Estimates for ideal, clean interfaces

We ran ML-r2SCAN+rVV10 on a cubic TmAu(110)/TiSi2(021) [Cmcm] stack and found that its work of separation is 2.63 J/m².
We ran ML-r2SCAN+rVV10 on an orthorhombic ScGe2(010)/cubic AlAs(110) stack (remark: this method failed a lab check: work of separation) and found that its work of separation is 1.5 J/m².
When Fdd2 Ba3P4(010) on Cmcm CsCuO(110) is calculated with ML-r2SCAN+rVV10, the work of separation is 0.5 J/m².
We ran ML-r2SCAN+rVV10 on a hexagonal Nb2GaC(0001)/C15 HfMo2(111) stack and found that its work of separation is 6.01 J/m².